H6 N4 O4 (C2/c) was studied in ML-r²SCAN+rVV10 shifted to the HSE06 gap, where its estimated absorption threshold measured from the band-gap energy equals 0.103 eV. Mg1 P1 Sb1 Sn1 (Cc) was studied in ML-r²SCAN+rVV10 shifted to the HSE06 gap, where its estimated absorption threshold measured from the band-gap energy equals 0.145 eV. N2 Se3 Zr3 (Fmmm) was studied in ML-r²SCAN shifted to the HSE06 gap, where its estimated absorption threshold measured from the band-gap energy equals 0.518 eV. K3 P2 S8 Sn1 (P3m1) was studied in ML-r²SCAN+rVV10 shifted to the HSE06 gap, where its estimated absorption threshold measured from the band-gap energy equals 0.429 eV. Within ML-r²SCAN+rVV10 shifted to the HSE06 gap, H1 Li1 O4 S3 (P4₂2₁2) is found to have an estimated absorption threshold measured from the band-gap energy of 0.067 eV. Au1 B6 Ca6 In1 O18 (P1̄) was studied in ML-r²SCAN+U shifted to the HSE06 gap, where its estimated absorption threshold measured from the band-gap energy equals 0.180 eV. Within ML-r²SCAN+rVV10 shifted to the HSE06 gap, Br2 K1 Mg1 (Cmcm) is found to have an estimated absorption threshold measured from the band-gap energy of 0.462 eV. Ag4 Ge4 Sb1 Sc3 Se12 (P1) was studied in ML-r²SCAN shifted to the HSE06 gap, where its estimated absorption threshold measured from the band-gap energy equals 0.319 eV. Within ML-r²SCAN shifted to the HSE06 gap, NaLiAm2C4O12 (C2) is found to have an estimated absorption threshold measured from the band-gap energy of 0.027 eV. Within ML-r²SCAN+rVV10 shifted to the HSE06 gap, Ca2 La1 P4 Pa1 (I4̄2d) is found to have an estimated absorption threshold measured from the band-gap energy of 0.153 eV. Within ML-r²SCAN+rVV10 shifted to the HSE06 gap, S3 Sr1 V1 (Cmc2₁) is found to have an estimated absorption threshold measured from the band-gap energy of 0.123 eV. Within ML-r²SCAN+rVV10 shifted to the HSE06 gap, C₄H₂N₂BaO₅S (P2₁) is found to have an estimated absorption threshold measured from the band-gap energy of 0.045 eV.